Estimated by a model fitted to DFT

- NbP(103) deposited on Sr3SnO(100): ML-estimated r²SCAN+rVV10 work of separation per unit area 1.7 J m⁻²
- Fm-3m LiCl(100) on P-6m2 InSe(0001): ML-estimated r²SCAN+rVV10 work of separation per unit area 0.23 J m⁻²
- Aea2 Si2CN4(100) on Fm-3m CaO(100): ML-estimated r²SCAN+rVV10 work of separation per unit area 1.65 J m⁻²
- SiGe(110) deposited on Pb2ZrTiO6(110) [perovskite (100)]: ML-estimated r²SCAN+rVV10 work of separation per unit area 1.14 J m⁻²
- P63/mmc Hf3Al3C5(0001) on P-3m1 SrMg2N2(0001): ML-estimated r²SCAN+rVV10 (remark: this method failed a lab check: work of separation) work of separation per unit area 1.3 J m⁻²
- Sn(100) deposited on Nb2C(100): ML-estimated r²SCAN+rVV10 work of separation per unit area 2.88 J m⁻²
- Ag2ZnSnS4(001) deposited on Cs2PbCl6(100): ML-estimated r²SCAN+rVV10 work of separation per unit area 0.38 J m⁻²
- Ir(111)/rutile-structured MgF2(110) interface: ML-estimated r²SCAN+rVV10 (remark: this method failed a lab check: a work of adhesion's change between two substrates) interface separation energy 0.59 J m⁻²
- Nb3S4(11-20) deposited on Ni3Si(100): ML-estimated r²SCAN+rVV10 work of separation per unit area 2.38 J m⁻²
- Zr3Te(110) deposited on NbIr(100): ML-estimated r²SCAN+rVV10 work of separation per unit area 5.75 J m⁻²
- orthorhombic BaTiO3(010) deposited on LaInO3(100): ML-estimated r²SCAN+rVV10 work of separation per unit area 2.56 J m⁻²
- SrGa4(112) deposited on Cu2GeS3(010): ML-estimated r²SCAN+rVV10 (remark: this method failed a lab check: work of separation) work of separation per unit area 1.06 J m⁻²